Estimated by a model fitted to DFT

| formula | space group | system | method | result |
|---|---|---|---|---|
| β-Ga2O3 | - | Na on the Ga sublattice immediately neighbouring In occupying one Ga site | ML-estimated HSE06 | fixed-charge binding energy (q = +1) 0.05 eV |
| 2H-MoS2 | - | 1NN complex of substitutional Mn on the Mo site with an extra N atom between lattice sites | estimated HSE06 | binding energy of the 0 complex 0.86 eV |
| 4H-SiC | P63mc | complex of Be replacing a Si atom and a Fe interstitial | ML-predicted HSE06 | binding energy (positive if they attract) (Be_Si(-1) + Fe_i(+2) → Be_Si–Fe_i(+1)) 2.73 eV |
| In0.5Ga0.5As, with In and Ga in alternate (001) planes (the real alloy is mostly random) | - | Y_In-Ga_i pair | surrogate HSE06 | energy lowering upon pairing, Y_In(0) + Ga_i(+3) → Y_In–Ga_i(+3) 0.36 eV |
| InGaZnO4 | P2/m | Re on In's site next to W on Ga's site, an ordered alloy | ML-HSE06 | fixed-charge binding energy for Re_In(+1) + W_Ga(+2) → Re_In–W_Ga(+3) -0.27 eV |
| fluorite CaF2 | - | Si on Ca's site next to interstitial C | ML-HSE06 | stabilization energy of the pair in Si_Ca(+2) + C_i(-1) → Si_Ca–C_i(+1) 3.49 eV |
| germanium | - | 1NN complex of a single Ag atom replacing Ge with the F interstitial | ML-estimated HSE06 | binding energy (positive if they attract) (Ag_Ge(0) + F_i(-1) → Ag_Ge–F_i(-1)) 0.58 eV |
| wurtzite GaN | P63mc | Fe on Ga's site next to interstitial Ga | estimated HSE06 | binding energy (positive if they attract) (Fe_Ga(0) + Ga_i(+3) → Fe_Ga–Ga_i(+3)) 1.03 eV |
| zinc-blende GaAs | F-43m | nearest-neighbor pair of a Ta_Ga substitution and Re substituting for Ga | estimated HSE06 | binding energy with the Fermi level at the conduction band's bottom 0.32 eV |
| bixbyite In2O3 | Ia-3 | In on O's site next to interstitial Be | estimated HSE06 | binding energy with pair and constituents neutral 1.9 eV |
| cubic GaP | - | Ga on the P sublattice and In at a site normally held by Ga on neighbouring sites | ML-estimated HSE06 | binding energy (positive if they attract) (Ga_P(-2) + In_Ga(0) → Ga_P–In_Ga(-2)) 0.01 eV |
| w-AlN | - | vacancy of N next to interstitial K | ML-estimated HSE06 | pair binding energy (v_N(+3) + K_i(+1) → v_N–K_i(+4)) -1.04 eV |
| rhombohedral LaAlO3 | - | first-neighbour pair formed by the Na_Al substitutional defect and N substituting for O | ML-HSE06 | defect-pair binding energy for N_O(0) + Na_Al(-2) → N_O–Na_Al(-2) 0.12 eV |
| quartz (SiO2) | P3221 | nearest-neighbour pair of an extra K atom between lattice sites and As at a site normally held by Si | estimated HSE06 | fixed-charge binding energy (q = -2) 0.68 eV |
| litharge-type SnO | - | Si_Sn-V_Sn pair | ML-predicted HSE06 | binding energy (positive if they attract) (between neutral defects) 0.5 eV |
| silicon | - | substitutional Cl on the Si site directly beside Se on the Si sublattice | ML-estimated HSE06 | binding energy of the +2 complex 2.07 eV |